Estimates for ideal, clean interfaces

compound; method; remark; work per unit area to separate the interface into two free surfaces [J m⁻²]
Fm-3m Al(111) on Pa-3 PdAs2(111); ML-r2SCAN+rVV10; -; 2.24
Pm-3n Nb3Sn (100)/P42/n Hf3Ge (100) interface; ML-r2SCAN+rVV10; -; 4.17
Fd-3m ZrW2(110) on P63mc CdSe(11-20); ML-r2SCAN+rVV10; this method failed a lab check: work of separation; 2.38
Fm-3m Ag(110) on Pm-3m Ni3Si(110); ML-r2SCAN+rVV10; -; 3.2